{"compound": "orthorhombic Ga2InN3", "space_group": "No. 36", "method": "ML-r2SCAN", "largest longitudinal d [pC/N]": 4.5}